Estimates from a network trained on simulations (not first-principles results).

Q: What does ML-r²SCAN give for the neutral gallium vacancy in Hf$_{6}$FeGa$_{2}$ in P$\bar{6}$2m, No. 189 (Ga-rich)?
A: The formation energy before relaxation is 3.46 eV.

Task: estimate the ML-r²SCAN+rVV10 result for Sc$_{6}$GeSb$_{2}$Se$_{3}$ in C2/m, No. 12.
Answer: smallest intraband plasma frequency 3.47 eV